crystal; space group; system; method; remark; result
PdZn9Ti2Hf2La6; P1; -; ML-r²SCAN; -; imaginary part of the interband dielectric function at 1 eV 43.3
Ta4P2Au3C2NO24; P1; -; ML-r2SCAN + spin-orbit coupling; -; spin-splitting energy ΔE (CB) 3.1 meV
Pd2B/4H-SiC(0001); -; -; ML-r2SCAN with HSE06 band edges; this method failed a lab check; φ_Bp 1.61 eV
Si16H20O2; P-1; -; ML-r2SCAN+rVV10; -; valence-band separation E_v1 − E_v2 0.075 eV
FeS2O5; C2/c; -; ML-r2SCAN+U; -; separation of the two highest valence bands in the VBM spin channel 0.017 eV
LiSiSe2; P2/m; -; ML-DD-r2SCANH; -; excess of the smallest direct bandgap over the fundamental bandgap at the DD-r2SCANH level 0.100 eV
NdPt2Zn9; R-3m; -; ML-r²SCAN; -; E_coh 2.81 eV per atom
Hf2La2O5Te2; I4/mmm; -; ML-r²SCAN; -; electron density-of-states effective mass 1.46 mₑ
InNi5; Cmmm; -; ML-r²SCAN; -; E(lowest non-FM order) − E(FM) 16 meV per magnetic atom
V9PtAl2; P4/mmm; -; ML-r²SCAN; -; intensity reflection coefficient at 450 nm 57.0 %
CoMgHf; P-1; -; ML-r²SCAN; -; volume 17.6 Å3/atom
ZnSe2O5 (zinc diselenite); C2/c; T = 300 K; ML-r2SCAN+rVV10; -; wave-like tunneling share of κ_L in percent 20.7
BaTb4S5; I4/mmm; -; ML-r2SCAN+rVV10; -; longitudinal sound velocity v_L 4.68 km/s
Cu3ZrMg2; P4/mmm; -; ML-r²SCAN; -; ω_p,min 4.22 eV
BiAgFr2; Cmcm; -; ML-r2SCAN + spin-orbit coupling; -; spin-splitting coefficient α_VB 0.0000 eV Å
Cu2SrGeSi; I4mm; -; ML-r²SCAN; -; volume-normalized absorption cross section of a small nanosphere in water (700–1350 nm) 11.0 μm²/μm³
Na2SBr6; Pmmn; -; ML-r2SCAN+rVV10 shifted to the HSE06 gap; -; photon energy at which the direct absorption coefficient reaches 10 μm⁻¹ 2.67 eV
MgIr3Y2; P6_3/mmc; -; ML-r²SCAN; -; minimum reflectance of the dip 51.9 %
Mn5PrP3; Cmcm; -; ML-r²SCAN; -; DOS at the Fermi level 0.474 per eV per atom
CaMg4Zr; Pmma; -; ML-r²SCAN; -; total solar absorptance of an opaque surface 34.8 %
AuAl6Ti9Ta5; I-4m2; -; ML-r²SCAN; -; second-order elastic constant C13 102 GPa
Li2Mn2(SO4)3; Pbcn; -; ML-r2SCAN+U; -; vibrational contribution to the free energy at 200 K 80.9 meV per atom
NbZrSi2; Pmmn; -; ML-r²SCAN; -; volume 16.8 Å3/atom
K3Sb3US8; R-3m; -; ML-r2SCAN+rVV10; -; electron mass m* in the basal (ab) plane 2.9 mₑ
ZnAu2Sr4; R-3m; -; ML-r²SCAN; -; RMS Fermi velocity 3.96 ×10⁵ m/s
PuCd2F8; I-42m; -; ML-r2SCAN shifted to the HSE06 gap; -; photon energy at which the direct absorption coefficient reaches 10 μm⁻¹ 6.41 eV
AgMg14Ba; P4/mmm; -; ML-r²SCAN; -; imaginary part of the interband dielectric function at 0.75 eV 93
Zn2GeTe4; I-42m; -; ML-r2SCAN+rVV10 and r2SCAN; -; hydrostatic charge coefficient d_h (absolute value) 0.00 pC/N
Sm4Ti6Ge2MoRh7; Cmmm; -; ML-r²SCAN; -; E_coh 5.55 eV per atom
IrCrLaO6; P-31c; T = 300 K; ML-r2SCAN+U; -; median τ_ph (heat carriers) 7.6 ps
Mg5Mn; Immm; -; ML-r²SCAN; -; imaginary dielectric function ε_2(633 nm) 21.3
Rb5LiO2Se; P4/mmm; -; ML-r2SCAN+rVV10 shifted to the HSE06 gap; -; estimated onset–gap separation (E_onset − E_gap) 0.352 eV